ML-r2SCAN+rVV10 with HSE06 band edges predicts that Ru(0001) on top of NaTaO<sub>3</sub>(001) has an E<sub>c</sub> − E<sub>F</sub> at the interface of 0.49 eV.
ML-r2SCAN+rVV10 with HSE06 band edges predicts that Pb(001) on top of CuAlO<sub>2</sub>(01−12) has an E<sub>c</sub> − E<sub>F</sub> at the interface of 1.44 eV.
ML-r2SCAN+rVV10 with HSE06 band edges gives TiAl(101) on top of MgGa<sub>2</sub>O<sub>4</sub>(001) an E<sub>c</sub> − E<sub>F</sub> at the interface of 0.79 eV.
ML-r2SCAN+rVV10 with HSE06 band edges gives NiAl(110) on BiOCl(001) (matlockite structure) an E<sub>c</sub> − E<sub>F</sub> at the interface of 0.31 eV.
ML-r2SCAN+rVV10 with HSE06 band edges gives Bi(0001) on top of KCl(110) an E<sub>c</sub> − E<sub>F</sub> at the interface of 3.19 eV.
ML-r2SCAN+rVV10 with HSE06 band edges gives Pt(001) on top of CuAlO<sub>2</sub>(01−12) an E<sub>c</sub> − E<sub>F</sub> at the interface of 2.23 eV.
ML-r2SCAN+rVV10 with HSE06 band edges gives Ta(110) on top of SrO-ended SrTiO<sub>3</sub>(001) an E<sub>c</sub> − E<sub>F</sub> at the interface of -0.10 eV.
ML-r2SCAN+rVV10 with HSE06 band edges gives Au(001) on top of AlPO<sub>4</sub>(10−12) an E<sub>c</sub> − E<sub>F</sub> at the interface of 3.31 eV.
ML-r2SCAN+rVV10 with HSE06 band edges predicts that Ag(001) on BN(0001) (layered boron nitride structure) has an E<sub>c</sub> − E<sub>F</sub> at the interface of 2.68 eV.
ML-r2SCAN+rVV10 with HSE06 band edges gives V(110) on top of α-cristobalite-structured SiO<sub>2</sub>(111) an E<sub>c</sub> − E<sub>F</sub> at the interface of 3.70 eV.
ML-r2SCAN+rVV10 with HSE06 band edges gives La(111) on ZrO2(210) (polar orthorhombic hafnia structure) an E<sub>c</sub> − E<sub>F</sub> at the interface of 0.97 eV.
ML-r2SCAN+rVV10 with HSE06 band edges predicts that Sc(0001) on Na2O(110) (antifluorite structure) has an E<sub>c</sub> − E<sub>F</sub> at the interface of -0.08 eV.
ML-r2SCAN+rVV10 with HSE06 band edges gives Co(0001) on top of SrO(001) an E<sub>c</sub> − E<sub>F</sub> at the interface of 2.28 eV.
ML-r2SCAN+rVV10 with HSE06 band edges gives Os(0001) on top of ZnF<sub>2</sub>(100) an E<sub>c</sub> − E<sub>F</sub> at the interface of 2.23 eV.
ML-r2SCAN+rVV10 with HSE06 band edges predicts that Sc(0001) on top of B<sub>2</sub>O<sub>3</sub>(01−11) has an E<sub>c</sub> − E<sub>F</sub> at the interface of 2.85 eV.
ML-r2SCAN+rVV10 with HSE06 band edges gives Os(0001) on top of SrF<sub>2</sub>(111) an E<sub>c</sub> − E<sub>F</sub> at the interface of 3.80 eV.
ML-r2SCAN+rVV10 with HSE06 band edges predicts that Al(001) on top of baddeleyite-structured ZrO<sub>2</sub>(111) has an E<sub>c</sub> − E<sub>F</sub> at the interface of 0.95 eV.
ML-r2SCAN+rVV10 with HSE06 band edges gives Rh(111) on top of YPO<sub>4</sub>(100) an E<sub>c</sub> − E<sub>F</sub> at the interface of 4.04 eV.
ML-r2SCAN+rVV10 with HSE06 band edges predicts that La(001) on LaScO3(010) (orthorhombic perovskite structure) has an E<sub>c</sub> − E<sub>F</sub> at the interface of 1.59 eV.
ML-r2SCAN+rVV10 with HSE06 band edges gives Cd(0001) on top of Li<sub>3</sub>PO<sub>4</sub>(010) an E<sub>c</sub> − E<sub>F</sub> at the interface of 4.28 eV.
ML-r2SCAN+rVV10 with HSE06 band edges gives Cu<sub>3</sub>Au(111) on top of Na<sub>2</sub>O(110) an E<sub>c</sub> − E<sub>F</sub> at the interface of 1.08 eV.
ML-r2SCAN+rVV10 with HSE06 band edges gives W(110) on Sr2TiO4(001) (K2NiF4 structure) an E<sub>c</sub> − E<sub>F</sub> at the interface of -0.19 eV.
ML-r2SCAN+rVV10 with HSE06 band edges gives Ni(001) on top of Nb<sub>2</sub>O<sub>5</sub>(100) an E<sub>c</sub> − E<sub>F</sub> at the interface of 0.56 eV.
ML-r2SCAN+rVV10 with HSE06 band edges gives Mo(110) on top of GaN(11−20) an E<sub>c</sub> − E<sub>F</sub> at the interface of 1.01 eV.
ML-r2SCAN+rVV10 with HSE06 band edges gives Cu<sub>3</sub>Au(111) on top of BeO(10−10) an E<sub>c</sub> − E<sub>F</sub> at the interface of 5.48 eV.
ML-r2SCAN+rVV10 with HSE06 band edges predicts that Co(0001) on top of LiF(110) has an E<sub>c</sub> − E<sub>F</sub> at the interface of 6.07 eV.
ML-r2SCAN+rVV10 with HSE06 band edges predicts that Ti(0001) on top of MgCO<sub>3</sub>(10−14) has an E<sub>c</sub> − E<sub>F</sub> at the interface of 2.09 eV.
ML-r2SCAN+rVV10 with HSE06 band edges predicts that Pd(111) on top of K-ended KMgF<sub>3</sub>(001) has an E<sub>c</sub> − E<sub>F</sub> at the interface of 5.92 eV.
ML-r2SCAN+rVV10 with HSE06 band edges gives Ce(001) on top of Li<sub>2</sub>SiO<sub>3</sub>(100) an E<sub>c</sub> − E<sub>F</sub> at the interface of 1.61 eV.
ML-r2SCAN+rVV10 with HSE06 band edges gives Cd(0001) on ZrO2-ended BaZrO3(001) (cubic perovskite structure) an E<sub>c</sub> − E<sub>F</sub> at the interface of 1.56 eV.
ML-r2SCAN+rVV10 with HSE06 band edges predicts that Li(110) on top of KBr(001) has an E<sub>c</sub> − E<sub>F</sub> at the interface of 0.90 eV.
ML-r2SCAN+rVV10 with HSE06 band edges predicts that Ga(010) on top of PbF<sub>2</sub>(111) has an E<sub>c</sub> − E<sub>F</sub> at the interface of 2.12 eV.